However they are worded, all statements below give machine-learned estimates of the named method's results, not calculations or measurements. Some random noise has been added.

In the ML-estimated HSE06 description of the 1NN complex of C occupying one Mo site with an added Zr atom on top of the layer in monolayer MoSe2, the pair dissociation energy (energy needed to split the neutral pair into isolated neutral defects) is 5.8 eV.
For reference, the ML-estimated HSE06 binding energy (cost of moving the two defects far apart, all species neutral) for the Ti-on-Hf substitution and As at a site normally held by Hf in adjacent positions in the hafnon, HfSiO4 lattice is about 1.32 eV.
Property: pairing energy (isolated neutral defects minus neutral pair, positive if bound); system: the first-neighbour pair formed by the Ge_Sn substitutional defect and one P atom in place of a host O atom in litharge-type SnO; ML-estimated HSE06 value: 0.5 eV.
Turning to Si substituting for S as a nearest neighbour of an extra W atom between lattice sites in bulk 2H-MoS2, the ML-estimated HSE06 binding energy (cost of moving the two defects far apart, all species neutral) amounts to about 2.6 eV.
